LiSb2RuO6 (space group P21/c) was studied in ML-hybrid DFT (HSE06), where its predicted bandgap energy equals 1.34 eV.
ReAlSc4O10 (space group P321) was studied in ML-hybrid DFT (HSE06), where its predicted bandgap energy equals 1.60 eV.